{"formula": "amorphous B2O3-SiO2-P2O5 (molar ratio 34.3:57.1:8.6)", "xc": "ML-r2SCAN with HSE06's shift", "remark": "a learned potential made the glass; this method failed a lab check", "estimated Tauc gap [eV]": 7.98}
{"formula": "interface of SrSnO3 with LaScxLu1−xO3 (x = 0.25), strained to SrHfO3 (001)", "xc": "an ML model of a dielectric-dependent hybrid + SOC", "remark": "this method failed a lab check", "electron barrier from the first layer into the second [eV]": 3.32}
{"formula": "RhRuCaC2", "sg": "I-4m2", "xc": "ML-r2SCAN, quasi-harmonic to first order", "mean linear thermal expansion at 300 K by r2SCAN [10⁻⁶/K]": 8.0}
{"formula": "BL ZrTe3", "xc": "ML-r2SCAN+rVV10", "remark": "this method failed a lab check", "work of separation [J/m²]": 0.376}
{"formula": "Na4TiSe4", "sg": "I-42m", "xc": "ML-r2SCAN", "formation energy [eV per atom]": -1.31}
{"formula": "amorphous Se43Sc25Te23Sb9", "xc": "ML-r2SCAN", "remark": "a learned potential made the glass", "static dielectric constant": 24.1}
{"formula": "amorphous Ca77Au23 oxide", "xc": "ML-r2SCAN+rVV10", "remark": "a learned potential made the glass", "density [g/cm³]": 4.59}
{"formula": "Na4SiBi3", "sg": "P63/mmc", "case": "(11-20) surface", "xc": "ML-r2SCAN", "adsorption energy of F by r2SCAN [eV]": -1.83}
{"formula": "FeMn2MgC", "sg": "P4/mmm", "xc": "ML-r2SCAN, quasi-harmonic to first order", "mean linear thermal expansion at 300 K by r2SCAN [10⁻⁶/K]": 10.4}
{"formula": "Nb4O5(101) on top of BaAu2P4(011)", "xc": "ML-r2SCAN+rVV10 with HSE06 band edges", "remark": "this method failed a lab check", "electron barrier [eV]": 0.33}
{"formula": "Dy2OS2", "sg": "P21/c", "case": "Pm on Dy's site", "xc": "ML-HSE06", "remark": "further charges may be stable; 4f levels left out", "transition level above valence band (0/-1) [eV]": 3.44}
{"formula": "Ge4Si5O18", "sg": "C2", "xc": "ML-r2SCAN", "hole mass [m_e]": 10.9}
{"formula": "RuBa16Si7O32", "sg": "P1", "case": "(001) face", "xc": "ML-r2SCAN", "surface energy [J/m²]": 0.69}
{"formula": "LaCuO3(01-12) on Rb2S(110)", "xc": "ML-r2SCAN+rVV10", "remark": "this method failed a lab check", "work of separation [J/m²]": 1.41}
{"formula": "monoclinic BiVO4(010) on Bi2TeO6(010)", "xc": "ML-r2SCAN+rVV10", "remark": "this method failed a lab check", "work of separation [J/m²]": 1.63}
{"formula": "Pnma BaCu2Se2(100) on Fm-3m BaS(100)", "xc": "ML-r2SCAN+rVV10 with HSE06 band edges", "valence offset (film less substrate) [eV]": 1.33}
{"formula": "chalcopyrite Ga2SbAs", "case": "Mg_{Ga}", "xc": "ML-HSE06", "remark": "further charges may be stable", "transition level above valence band (0/-1) [eV]": 0.01}
{"formula": "HfTi2Te", "sg": "R-3m", "xc": "ML-r2SCAN", "estimated band gap [eV]": 0.00}
{"formula": "KF(100)/Bi2GeTe4(0001) heterojunction", "xc": "ML-r2SCAN+rVV10 with HSE06 band edges", "valence offset (film less substrate) [eV]": -2.93}
{"formula": "Tl3SbBr6", "sg": "P2_1/c", "xc": "ML-r2SCAN+rVV10", "estimated band gap [eV]": 2.09}
{"formula": "amorphous HfO2-PbO (molar ratio 94:6)", "xc": "ML-r2SCAN+rVV10", "remark": "a learned potential made the glass", "formation energy [eV/atom]": -3.64}
{"formula": "ZrCs2Br6", "sg": "Fm-3m", "xc": "ML-r2SCAN+rVV10", "formation energy [eV per atom]": -1.93}
{"formula": "GaNbRh2", "sg": "Fm-3m", "xc": "ML-r2SCAN", "bulk modulus [GPa]": 218}
{"formula": "amorphous Si58H42 at 2.260 g/cm³", "xc": "ML-r2SCAN", "remark": "a learned potential made the glass", "static dielectric constant": 13.3}